Rough figures, taken from calculations and perturbed at random.

According to approximate DFT-HSE06, the binding energy of the complex (neutral defects, positive = bound) for the H$_\text{i}$–O$_\text{i}$ complex in corundum (Al$_{2}$O$_{3}$) equals about 2.6 eV.
For the 3D migration energy barrier E$_{m}$ for Vac$_\text{Zn}$-mediated Sn$_\text{Zn}$ diffusion in zinc-blende ZnS (neutral), the approximate DFT-HSE06 value is 1.46 eV.
Note on a tetragonal LaOCl(001)/tetragonal PdS(001) junction: work of separation W$_{sep}$ with approximate r2SCAN+rVV10 is about 0.60 J/m2.
The approximate DFT-HSE06 functional places the binding energy of the complex (neutral defects, positive = bound) for the F$_\text{C}$–O$_\text{i}$ complex in 4H-SiC at 4.9 eV.
Within the approximate DFT-HSE06 approximation, the binding energy of the complex (neutral defects, positive = bound) for Cl on C's site next to Sc on Si's site in 4H-SiC (P63mc) takes the value 3.27 eV.
[approximate r2SCAN with HSE06 band edges] The p-type Schottky barrier height for a crystalline TiZrN$_{2}$/amorphous Al$_{2}$O$_{3}$ gate stack, with 4.5 O/nm² at the interface (remark: a learned potential made the glass; doubtful) is about 3.39 eV.
Property: interfacial segregation energy relative to bulk Si$_{0.5}$Ge$_{0.5}$; system: Mg in place of Ge or Si at the interface of Si0.5Ge0.5 on Si(111) (0.65×10¹⁴ per cm²) (remark: the alloy is an ordered stand-in); approximate DFT-r2SCAN value: about 0.1 eV.
We consider the N$_\text{O}$–Ta$_\text{Sn}$ complex in tetragonal rutile SnO$_{2}$, for which the approximate DFT-r2SCAN energy of the lowest-lying structure found with net charge 0 and pair distance 4.67 Å, referenced to the closest pair is about 0.49 eV.
For the N$_\text{O}$–Cu$_\text{i}$ complex in low quartz (SiO$_{2}$), the metastable (0/−) thermodynamic transition level above the valence band edge at the approximate DFT-HSE06 level of theory is 7.21 eV.
